Estimated by a model fitted to DFT

Cr<sub>3</sub>C<sub>2</sub>(100) (Pnma)/Al(110) (Fm-3m) | surrogate r2SCAN+rVV10 | work of separation per unit area: 3.9 J m-2
TiH<sub>2</sub>(101) (I4/mmm)/NbIr(100) (P4/mmm) | surrogate r2SCAN+rVV10 | work of separation per unit area: 3.8 J m-2
Ta(110) deposited on SnO<sub>2</sub>(101) | surrogate r2SCAN+rVV10 (remark: this method failed a lab check: a work of adhesion's change between two substrates) | interface separation energy: 5 J m-2
P-3m1 Mg3Sb2(10-11) on P63/mmc Li3As(10-11) | surrogate r2SCAN+rVV10 | work of separation per unit area: 1.1 J m-2